Machine-learning estimates, not calculations

Ta2AlC(0001) deposited on LaRu2(110) was studied in estimated r2SCAN+rVV10, where its work of separation per unit area equals 4.82 J/m^2.
Fm-3m YSe(100) on P4/mmm NbRu(101) was studied in estimated r2SCAN+rVV10, where its work of separation per unit area equals 1.94 J/m^2.
P4/mmm TiAl(101) on Pnma TiSi(110) was studied in estimated r2SCAN+rVV10, where its work of separation per unit area equals 3.05 J/m^2.
C2/m Y2Si2O7(110) on P4/nmm LaOF(100) was studied in estimated r2SCAN+rVV10, where its work of separation per unit area equals 1.53 J/m^2.
Within estimated r2SCAN+rVV10, NbIr(101) deposited on BeSiN2(100) (remark: this method failed a lab check: work of separation) is found to have a work of separation per unit area of 3.99 J/m^2.
Ru7B3(10-10) deposited on HfRu(110) was studied in estimated r2SCAN+rVV10, where its work of separation per unit area equals 4.85 J/m^2.
Within estimated r2SCAN+rVV10, Zr2Se(100) deposited on LuMg(110) is found to have a work of separation per unit area of 1.93 J/m^2.
InSb(111)A deposited on SrMg2Sb2(0001) was studied in estimated r2SCAN+rVV10, where its work of separation per unit area equals 0.86 J/m^2.
trigonal Si3N4(10-10) deposited on Bi2Al4O9(010) was studied in estimated r2SCAN+rVV10, where its work of separation per unit area equals 2.68 J/m^2.
Within estimated r2SCAN+rVV10, NbTe4(100) deposited on NiSi(011) is found to have a work of separation per unit area of 0.88 J/m^2.
cubic GeTe(100) deposited on BaO(100) was studied in estimated r2SCAN+rVV10, where its work of separation per unit area equals 0.59 J/m^2.
Within estimated r2SCAN+rVV10, Au(111) on Pd2Si(11−21) (Fe2P structure) (remark: this method has passed no lab check, and failed one on pairs that react) is found to have an interface separation energy of 2.26 J/m^2.
NbSi2(10-10) deposited on Mg(0001) was studied in estimated r2SCAN+rVV10, where its work of separation per unit area equals 1.88 J/m^2.
Within estimated r2SCAN+rVV10, Ta2C(10-10) deposited on TeO2(100) (remark: this method failed a lab check: work of separation) is found to have a work of separation per unit area of 4.42 J/m^2.
TaB2(10-11) deposited on SrPd5(10-10) was studied in estimated r2SCAN+rVV10, where its work of separation per unit area equals 3.48 J/m^2.
Pt(100) deposited on Ta2B(101) was studied in estimated r2SCAN+rVV10, where its work of separation per unit area equals 6.2 J/m^2.
Within estimated r2SCAN+rVV10, I4/mmm Th2N2Te(101) on I4/m Ga2Te5(100) is found to have a work of separation per unit area of 0.59 J/m^2.
Within estimated r2SCAN+rVV10, P42/mnm TaO2(110) on I41/a BaWO4(101) (remark: this method failed a lab check: work of separation) is found to have a work of separation per unit area of 1.11 J/m^2.
MnAl(001) deposited on FeS2(100) was studied in estimated r2SCAN+rVV10 (remark: this method failed a lab check: work of separation), where its work of separation per unit area equals 2.7 J/m^2.
Within estimated r2SCAN+rVV10, I4/mcm Mo5Si3(110) on Fm-3m Pt(111) is found to have a work of separation per unit area of 5.09 J/m^2.
TaSi2(10-10) deposited on CdGeAs2(110) was studied in estimated r2SCAN+rVV10 (remark: this method failed a lab check: work of separation), where its work of separation per unit area equals 1.95 J/m^2.
Ag2F(10-10) deposited on KCl(100) was studied in estimated r2SCAN+rVV10 (remark: this method failed a lab check: work of separation), where its work of separation per unit area equals 0.47 J/m^2.
Within estimated r2SCAN+rVV10, K2O(111) deposited on hexagonal CdSe(11-20) is found to have a work of separation per unit area of 0.26 J/m^2.
Within estimated r2SCAN+rVV10, W2B(101) deposited on Pt5Se4(001) is found to have a work of separation per unit area of 2.81 J/m^2.
I4/mcm W2B(001) on Fm-3m Yb(100) was studied in estimated r2SCAN+rVV10, where its work of separation per unit area equals 2.94 J/m^2.
ZrGe2(021) deposited on YMg(110) was studied in estimated r2SCAN+rVV10, where its work of separation per unit area equals 2.74 J/m^2.
Within estimated r2SCAN+rVV10, GaAs(100) deposited on KMgF3(100) is found to have a work of separation per unit area of 0.59 J/m^2.
Within estimated r2SCAN+rVV10, RuAl(110) in contact with K-terminated KMgF3(001) (cubic perovskite type) (remark: this method failed a lab check: a work of adhesion's change between two substrates) is found to have an interface separation energy of 0.25 J/m^2.
Within estimated r2SCAN+rVV10, cubic CuI(111)A deposited on SrCaSi(001) is found to have a work of separation per unit area of 0.74 J/m^2.
Fe3Al2Si4(001) deposited on DyH2(111) was studied in estimated r2SCAN+rVV10, where its work of separation per unit area equals 2.39 J/m^2.
Within estimated r2SCAN+rVV10, WC(10-10) deposited on CuNbO3(110) (remark: this method failed a lab check: work of separation) is found to have a work of separation per unit area of 1.57 J/m^2.
Within estimated r2SCAN+rVV10, R-3m CuRhO2(01-12) on Pnma TlF3(010) is found to have a work of separation per unit area of 1.5 J/m^2.